Estimates, from a fitted model

compound | ML-estimated elastic constant C11 [GPa]
La2NiIn8: 100
P63/mmc NaNiBr3: 39
Bi0.3P0.7 (R-3m, rhombohedral): 120
MgNa(ReO4)3: 70
ORu: 350
LuGa: 120
KAgCl2: 47
La2TiS2Br6: 44
Cs0.01K0.99Br: 36
Ni2O: 240
Y2TiSiO7: 300
CsZnF3 (P6_3/mmc, hexagonal): 62
PAu: 120
GdCo4Sb12: 180
K3TlBr2O8: 44
Na0.98Fe0.14Co0.86O2: 280